Calculated results with some random noise added

We ran approximate r2SCAN on Co interstitial carrying total charge 0 in Y3Al5O12 (space group Ia-3d) (garnet, unpaired electrons: 1) and found that its rate-limiting migration barrier (in all three dimensions) is 0.15 eV.
We ran approximate r2SCAN on the interstitial La atom with charge +3 in β-Ga2O3 (remark: r2SCAN's barrier changed by +0.32 eV from the smaller supercell to the larger, so it may not be converged in the cell's size; In r2SCAN a form with the displaced host atom further from the guest, or the host further rearranged, lies up to 0.8 eV below the lowest compact form; The r2SCAN search in 90 sites also met a path whose top is at only about 1.1 eV) and found that its kinetic barrier to long-range diffusion (along [0 1 0]) is 2.5 eV.
We ran approximate r2SCAN on the 0 state of Sn_Ca + V_Ca complex in fluorite CaF2 and found that its migration energy (in all three dimensions) is 1.72 eV.
When the K interstitial [+1] in zinc-blende ZnTe is calculated with approximate HSE06 (remark: The lowest form's or the saddle's largest moves, in the smaller cell and then in HSE06, add up to over 0.8 Å, so HSE06's value is less sure), the migration barrier (in all three dimensions) is 1.57 eV.
When Ti_Cd + V_Cd complex [0] in CdTe (space group F-43m) (zinc-blende) is calculated with approximate r2SCAN, the kinetic barrier to long-range diffusion (in all three dimensions) is 1.45 eV.
We ran approximate r2SCAN on vacancy-mediated Ge diffusion in TiO2 (space group P42/mnm) (rutile, on Ti's site, paired with a vacancy of Ti, charge -4) and found that its migration barrier (along [0 0 1]) is 1.91 eV.
We ran approximate r2SCAN on interstitially diffusing As [-1] in rhombohedral LaAlO3 (remark: r2SCAN's barrier changed by -0.35 eV from the smaller supercell to the larger, so it may not be converged in the cell's size) and found that its migration barrier (in all three dimensions) is 0.92 eV.
We ran approximate r2SCAN on Al(Ti) diffusing via V(Ti) in Ti (hcp) and found that its migration enthalpy (within the (0 0 1) plane) is 0.94 eV.
We ran approximate HSE06 on the F_O-V_O pair carrying total charge +3 in HfO2 (monoclinic) (remark: The guest and the vacancy have formal charges of one sign, so they may repel, and be kept together only by the definition) and found that its diffusion barrier (within the (1 0 0) plane) is 1.62 eV.